Approximate values from a learned model for materials that may not exist (not calculations)

Q: What does ML-r²SCAN+U give for MgRu2O6 (P42/mnm)?
A: The bulk modulus is 199 GPa.

Q: What does ML-r²SCAN give for Sc4Mg5Zr (P4/mmm)?
A: The bulk modulus is 54 GPa.

Q: What does ML-r²SCAN+rVV10 with HSE06 band edges give for a film of HfSe3 (001) on ZnTe (110)?
A: The valence band step from the substrate to the film is -0.42 eV.

Q: What does ML-r²SCAN give for BaGeP2 (C2/c)?
A: The mean κ_lat at 300 K with no phonon–isotope scattering (r2SCAN phonon BTE) is 1.01 W m-1 K-1.

Q: What does an ML model of a dielectric-dependent hybrid+SOC give for the Sr0.5Pb0.5SnO3/Sr0.5Ca0.5Hf0.75Sn0.25O3 heterojunction (substrate: NaTa0.25Nb0.75O3(001)) (remark: this method failed a lab check)?
A: The conduction band step from the first layer to the second layer is 2.21 eV.

Task: estimate the ML-r²SCAN+rVV10 result for Th2N2Te (101) covered by LuNbO4 (010) (remark: this method failed a lab check).
Answer: interfacial work of separation 0.82 J m-2

Task: estimate the ML-r²SCAN with HSE06 band edges result for O vacancy in BaYCuO3 (P21/m) (in the growth that favours it most) (remark: further charges may be stable).
Answer: E_form (EF at midgap) 3.09 eV

Q: What does ML-r²SCAN on a learned potential's paths give for In diffusing interstitially in fcc In (path: the easiest)?
A: The diffusion barrier is 0.01 eV.

Task: estimate the ML-r²SCAN with HSE06's shift result for amorphous Y22Ge16Si28S34 (at.%) (remark: a learned potential made the glass; this method failed a lab check).
Answer: predicted Tauc optical gap 1.76 eV

Task: estimate the ML-r²SCAN+rVV10 with HSE06 band edges result for Cmcm LaRh(010) on R-3m NaHF2(01-12) (remark: this method failed a lab check).
Answer: Schottky barrier height for electrons 1.30 eV

Q: What does ML-r²SCAN+D4 give for the (110) surface of Gd2NbO5 (P2/c)?
A: The specific surface energy is 1.16 J m-2.

Task: estimate the ML-r²SCAN result for a Sc3Mn3Ni(221) slab (P4/mmm).
Answer: E_ads(S) from r2SCAN -3.74 eV

Q: What does ML-r²SCAN give for the crystalline Cr3Al–a-Al2O3 interface (remark: a learned potential made the glass; this method failed a lab check)?
A: The EWF is 4.11 eV.

Q: What does ML-r²SCAN give for YZr2TaO8 (P2/c)?
A: The hole effective mass is 2.95 m₀.

Task: estimate the ML-r²SCAN result for a Ba7H12At2(11-20) slab (P-6) (from the bulk band edges).
Answer: ionization potential 4.55 eV

Q: What does ML-r²SCAN give for NiPSe (Pbcn)?
A: The bulk modulus is 63 GPa.

Q: What does ML-r²SCAN+rVV10 give for SrLiScTe2S (Cmcm) (remark: without LO-TO splitting)?
A: The highest phonon wavenumber at q = 0 (without LO–TO splitting) is 396 cm-1.

Q: What does ML-r²SCAN give for Ta6NbIr (Cmmm)?
A: The intraband plasma frequency is 5.63 eV.

Task: estimate the ML-r²SCAN+rVV10 result for K3Bi2InS6 (P-3m1).
Answer: average electron effective mass 0.41 m₀

Task: estimate the ML-r²SCAN result for amorphous SiO2/HfO2 with an oxide layer of 75% Ti and 25% P (remark: a learned potential made the glass; this method failed a lab check; the HfO2 is largely crystalline).
Answer: ΔVT -0.207 V

Task: estimate the ML-r²SCAN result for Co4MgSn (F-43m).
Answer: bulk modulus 133 GPa

Task: estimate the ML-r²SCAN+rVV10 result for PdTe (10-10) covered by PrMg2 (110) (remark: this method failed a lab check).
Answer: interfacial work of separation 2.45 J m-2

Q: What does ML-r²SCAN+rVV10 with HSE06 band edges give for Fddd TiGe2(010) on P42/nmc ZrO2(001) (remark: this method failed a lab check)?
A: The Schottky barrier height for electrons is 1.13 eV.

Q: What does ML-r²SCAN+rVV10 give for C13H10ClVO2 (C2/c)?
A: The predicted bandgap is 2.29 eV.

Task: estimate the ML-r²SCAN result for a Li2SrMo2O8(101) slab (C2/c).
Answer: ionization potential 7.41 eV

Q: What does ML-r²SCAN give for a neutral Ag vacancy in AgInTe2 (I-42d) (Ag-rich)?
A: The formation enthalpy is 0.46 eV.

Task: estimate the ML-r²SCAN result for Rb2SrGa6Pt4 (P-6m2).
Answer: intraband plasma frequency 4.59 eV

Task: estimate the ML-GGA-PBEsol result for Zr11In4Si16Pt7Rh2 (I4/mmm).
Answer: predicted bandgap 0.00 eV

Task: estimate the ML-r²SCAN+rVV10 result for rhombohedral BaTiO3 (11-20) covered by Zr2InN (0001) (remark: this method failed a lab check).
Answer: interfacial work of separation 2.51 J m-2

Task: estimate the ML-r²SCAN+rVV10 result for CdCN2 (01-12) covered by SnO2 (100), lattice match 2 (remark: this method failed a lab check).
Answer: interfacial work of separation 0.76 J m-2

Task: estimate the ML-r²SCAN result for the (131) surface of Ca2NiZn (Amm2).
Answer: electron work function 3.01 eV

Task: estimate the ML-r²SCAN+rVV10 with HSE06 band edges result for a film of BaAu2O4 (112) on InGaN2 (110) [wurtzite (10-10)].
Answer: valence band step from the substrate to the film -0.64 eV